The material of interest, Sm2W3O12, has an ML-estimated highest optical mode frequency of 979 cm⁻¹. The material of interest, BiAsTeSe2, has an ML-estimated highest optical mode frequency of 201 cm⁻¹. The material of interest, Zn2CuO2F2, has an ML-estimated highest optical mode frequency of 664 cm⁻¹. The material of interest, LiCSN, has an ML-estimated highest optical mode frequency of 2154 cm⁻¹.